Ba3Sn3Pb2O10 (P-1)
functional: ML-r2SCAN and HSE06
static dielectric constant κ: 20

monoclinic lithium selenide Li₃Se₄ (C2/m, #12), Se diffusion via vacancies, ion charge: 2, path: the easiest
functional: ML-HSE06 on a learned potential's paths
migration energy barrier: 0.5 eV

tetragonal intermetallic Zn₆Co₅Ni₅ (P4/mmm, #123), (110) facet
functional: ML-r2SCAN meta-GGA
E_vac − EF: 4.7 eV

monoclinic intermetallic Sc₂FeZn₆ (C2/m, #12), (001) facet
functional: ML-r2SCAN meta-GGA
r²SCAN ΔE_ads(H): -0.3 eV

Zr2Al4C5 (R-3m), (0001) surface
functional: ML-r2SCAN meta-GGA
E_vac − EF: 4.2 eV

orthorhombic gallium boride GaB (Cmcm, #63), (111) facet
functional: ML-r2SCAN meta-GGA
*NH₃ adsorption energy ΔE from r2SCAN: -0.8 eV

Sn3GeO8 (I-42m), (101) surface
functional: ML-r2SCAN+rVV10
specific surface energy: 1.5 J/m^2

monoclinic sodium cerium bismuth telluride Na₂CeBiTe₄ (C2/m, #12), (311) facet
functional: ML-r2SCAN+rVV10
IP: 4.3 eV

tetragonal intermetallic Ti₃CrRh₂ (P4/mmm, #123)
functional: ML-DFT (PBEsol)
E_f: -0.6 eV per atom

triclinic Sn₄Se₃S (P-1, #2), S monovacancy (VS)
functional: ML-DD-RSH-CAM
remark: further charges may be stable
acceptor ionization energy (0/-): 0.8 eV

triclinic Ca₂(C₂O₄)(HPO₃)₂·4H₂O (P-1, #2)
functional: ML-r2SCAN meta-GGA
electron effective mass m*: 9 m_0

amorphous As63Al22Y15 oxide
functional: ML-r2SCAN meta-GGA
remark: a learned potential made the glass
estimated band gap including tail states: 3.6 eV

CaAgRaSn (F-43m)
functional: ML-r2SCAN meta-GGA
estimated band gap Eg: 0.0 eV

tetragonal MnGe₂Si (I-42d, #122), (102) facet
functional: ML-r2SCAN meta-GGA
E_vac − EF: 4.6 eV

orthorhombic In₅As₃S₃ (Pmm2, #25), neutral S monovacancy (VS), S-rich
functional: ML-r2SCAN meta-GGA
E_form: 1.7 eV

Cu host with Sb solute at T = 450 K
functional: ML-r2SCAN meta-GGA
segregation free energy at grain boundaries (ΔF_seg): -0.7 eV

rhombohedral yttrium iron silicide YFe₁₂Si₆ (R-3m, #166), pair of Si_Fe and Fe_Si antisite defects, charge: 0
functional: ML-r2SCAN meta-GGA
formation energy of a close antisite pair: 1.0 eV

orthorhombic BiGa(BSe₃)₂ (Cmc2₁, #36)
functional: ML-PBE0
static dielectric constant κ: 13

monoclinic rubidium lithium lutetium arsenide Rb₂LiLuAs₂ (Pm, #6)
functional: ML-r2SCAN+rVV10
hole effective mass: 0.9 m_0

VNi₂Ga/O-terminated diamond(111) Schottky contact
functional: ML-r2SCAN with HSE06 band edges
remark: this method failed a lab check
electron barrier height: 3.4 eV

Mn2Pt3Ga (C2/m)
functional: ML-r2SCAN meta-GGA
shear modulus μ: 69 GPa

orthorhombic lithium nickel manganese oxide Li₂Ni₅MnO₈ (Immm, #71)
functional: ML-r2SCAN+U
electron effective mass m*: 1.7 m_0

Mg3AuAl4(HVO4)4(VO4)4·8H2O (P1)
functional: ML-r2SCAN meta-GGA
E_f: -2.0 eV per atom

monoclinic strontium nickel iridium oxide Sr₃Ni₁₂IrO₁₆ (C2/m, #12)
functional: ML-r2SCAN meta-GGA
electron effective mass m*: 5 m_0

Al0.0625Ga0.9375As0.25Sb0.75/In0.3125Ga0.6875P on GaAs(110)
functional: ML-HSE06 + SOC
remark: this method failed a lab check
Ec(second layer) - Ec(first layer): 0.3 eV

hexagonal Ga (P6₃/mmc, #194), Cu at infinite dilution
functional: ML-r2SCAN meta-GGA
enthalpy of solution from the pure element: 0.3 eV

amorphous Zn22Te78
functional: ML-r2SCAN with HSE06's shift
remark: a learned potential made the glass; this method failed a lab check
estimated band gap energy by the Tauc method: 0.7 eV

rhombohedral CuInO₂(11-20)/trigonal Te(10-10) junction
functional: ML-r2SCAN+rVV10
remark: this method failed a lab check
W_sep: 0.7 J/m^2

orthorhombic titanium mercury boride TiHgB (Cmcm, #63), (101) facet
functional: ML-r2SCAN+rVV10
E_vac − EF: 4.4 eV

Zn3HgS3O (C2/m)
functional: ML-r2SCAN meta-GGA
B0: 74 GPa

cubic intermetallic NdHf₄Ag (F-43m, #216), (311) facet
functional: ML-r2SCAN+rVV10
specific surface energy: 1.8 J/m^2

Mo (Pm-3n), dilute Cu solute
functional: ML-r2SCAN meta-GGA
enthalpy of solution from the pure element: 0.8 eV